Read every value below as a machine-learned estimate of what the stated method would give, not as a calculation or measurement. Some random noise has been added.

Note on Al on Si's site next to interstitial Co in zinc-blende SiGe (F-43m, an ordered alloy): pair binding energy (energy cost of separating the pair) for neutral pair from neutral constituents with surrogate HSE06 is 1.30 eV.
In the surrogate HSE06 description of a pair made of Ba on the Si site and Cu on the Si site (Ba_{Si}–Cu_{Si}) in zinc-blende Si0.5Ge0.5 (F-43m, cubic, an ordered alloy), the binding energy Eb (neutral defects, energy released on pairing) is 1.1 eV.
Using surrogate HSE06, we find that the total binding energy for a monovacancy with two C and one P substituted in its first shell in α-germanium (remark: all defects neutral) is 1.62 eV.
The attachment energy (one extra neutral interstitial joining a neutral cluster, positive if bound) for an interstitial zinc atom bound to a dopant-vacancy complex of composition Si2V in diamond-cubic Ge (Fd-3m), according to surrogate HSE06, is 4.82 eV.
For an interstitial cobalt atom attached to a monovacancy with four In substituted in its first shell in diamond cubic Si (Fd-3m), the capture energy (drop in energy on adding one neutral interstitial to the neutral cluster) expected from surrogate HSE06 is about 1.19 eV.
Question: For an extra carbon atom between lattice sites trapped by a vacancy with four N on neighbouring lattice sites in Si, what is the interstitial trapping energy (energy before capture minus energy after, neutral charge states throughout) in surrogate HSE06? Answer: about 1.6 eV.
In the surrogate HSE06 description of the Ag_i–Ba_Ge complex in diamond-cubic germanium (No. 227), the complex binding energy (> 0 is attractive) for neutral pair from neutral constituents is about 2.16 eV.
Question: For a vacant site bordered by one Te in substitutional positions in α-germanium with the silver interstitial attached, what is the attachment energy (one extra neutral interstitial joining a neutral cluster, positive if bound) in surrogate HSE06? Answer: 3.11 eV.
Modelling Mn on Ge's site next to interstitial O in zinc-blende SiGe (F-43m, an ordered alloy) with surrogate HSE06, one finds that the Eb (isolated defects minus complex) for neutral pair from neutral constituents is 1.12 eV.
We report the surrogate HSE06 E_b (neutral pair from neutral constituents, isolated defects minus complex) for a defect pair of interstitial Fe and a substitutional vanadium atom in diamond-cubic germanium as 1.9 eV.
Note that the surrogate HSE06 trap binding energy (last interstitial only, all species neutral, positive if trapped) for the Mn_i defect trapped by a complex of one vacancy and two Be on adjoining lattice sites in diamond-cubic Ge (Fd-3m) is 2.6 eV.
